Q: What does an ML model of the study of a defect (r²SCAN+rVV10, against HSE06's band edges) give for Zn replacing In (Zn_In) in GaInSb2 (#115) (remark: further charges may be stable)?
A: The defect formation energy (DFE) with EF at the center of the band gap, under defect-favoring growth conditions is 0.0 eV.

Q: What does ML-r²SCAN+rVV10 give for NpSrNa2Cl8 (#10)?
A: The hole effective mass mp* is 12 m_0.

Q: What does ML-GW (G0W0 from r²SCAN) give for SnTlKF6 (#163)?
A: The estimated energy gap is 7.6 eV.

Q: What does ML-r²SCAN+rVV10 give for monolayer ZrS2 on Mo(110)?
A: The rigid work of separation is 2.5 J m⁻².

Q: What does an ML model of a dielectric-dependent hybrid + spin-orbit coupling give for BaZrO3/BaZr0.75Sn0.25O3 on Sr0.5Pb0.5Zr0.75Sn0.25O3(001) (remark: this method failed a lab check)?
A: The valence band offset of BaZrO3 with respect to BaZr0.75Sn0.25O3 is 0.0 eV.

Q: What does ML-r²SCAN give for Ga15Fe2Sb7Ir15 (#36)?
A: The E_form is -0.4 eV/atom.

Task: estimate the ML-r²SCAN+rVV10 with HSE06 band edges result for the trigonal SnS2(0001)/tetragonal AlInAs2(001) [zincblende (100)] interface.
Answer: valence band offset of SnS2 with respect to AlInAs2 -1.8 eV

Task: estimate the ML-r²SCAN+rVV10 result for a-In2O3–Ga2O3–SnO2 (50.4 mol% In2O3, 26.5 mol% Ga2O3, 23 mol% SnO2) (remark: a learned potential made the glass).
Answer: formation energy E_f -1.8 eV/atom